Surrogate-model predictions

ML-estimated HSE06 predicts that the S_Si-Sn_Ge complex in zinc-blende SiGe [F-43m] (an ordered alloy) has a binding energy (positive if they attract) (S_Si(+2) + Sn_Ge(0) → S_Si–Sn_Ge(+2)) of 0.23 eV. ML-estimated HSE06 predicts that a complex of the Cr interstitial and the vanadium interstitial in diamond cubic Si [Fd$\bar{3}$m] has a binding energy (positive if they attract) (Cr_i(+1) + vanadium_i(+1) → Cr_i–vanadium_i(+2)) of 0.33 eV.